| formula | symmetry | theory | result |
|---|---|---|---|
| Na8NbSe3I24 | C2 | ML-HSE06 | optical permittivity ε_opt 4.92 |
| SrAl2O4 | P212121 | ML-HSE06 | optical permittivity ε_opt 2.72 |
| Ba3SnO5 | P3 | ML-HSE06 | optical permittivity ε_opt 3.44 |
| GdNb7O19 | P321 | ML-r2SCANh | optical permittivity ε_opt 5.36 |
| Li2PbCaO4 | I-4m2 | ML-r²SCAN | electronic part of the relative permittivity at the r²SCAN level 4.51 |
| VNiTeP2O10 | P-1 | ML-HSE06 | optical permittivity ε_opt 3.56 |
| BaBi2Cl8 | C2/m | ML-HSE06 | optical permittivity ε_opt 3.92 |
| K2As4S7 | C2/c | ML-HSE06, on the structure from r2SCAN+rVV10 | high-frequency dielectric constant (HSE06) 5.45 |
| Cs2BaNp2S7 | I4/mmm | ML-r2SCAN and r2SCAN+rVV10 | optical permittivity ε_opt 7.00 |
| ordered Ba0.5Sr1.5ZrSn3O10 | Pn-3m | ML-r²SCAN | electronic part of the relative permittivity at the r²SCAN level 4.06 |
| V3OF11 | P-1 | ML-r2SCAN+U and HSE06 | optical permittivity ε_opt 2.64 |
| Ag5Sb2As3S5 | P3 | ML-HSE06 | optical permittivity ε_opt 8.8 |
| CdMn2WO6 | R3 | ML-HSE06 | optical permittivity ε_opt 4.76 |
| MnP2S6 | C2 | ML-HSE06 | optical permittivity ε_opt 8.5 |
| DyAgTi2O6 | Pmn2_1 | ML-HSE06, on the structure from r2SCAN | high-frequency dielectric constant (HSE06) 5.59 |
| FeTa2F12 | P-1 | ML-HSE06 | optical permittivity ε_opt 2.21 |
| CaV2O5 | Cmcm | ML-r2SCAN+U and HSE06 | optical permittivity ε_opt 3.42 |
| Ag2CdSnSe2S2 | C2 | ML-r²SCAN | optical permittivity ε_opt 8.0 |
| MnPt3S8 | R-3m | ML-r2SCAN and HSE06 | optical permittivity ε_opt 11.1 |
| SrZnSe2 | Pnma | ML-r²SCAN | electronic part of the relative permittivity at the r²SCAN level 5.74 |
| Gd2Se2O7 | Fd-3m | ML-HSE06, on the structure from r2SCAN | high-frequency dielectric constant (HSE06) 4.85 |
| Ba3Lu2Co2O9 | R32 | ML-r²SCAN | optical permittivity ε_opt 4.95 |
| La2AgAlS5 | Cmc2_1 | ML-HSE06 | optical permittivity ε_opt 6.55 |
| ZnAuO2 | P-1 | ML-r2SCAN+U and r2SCAN+U+rVV10 | optical permittivity ε_opt 6.61 |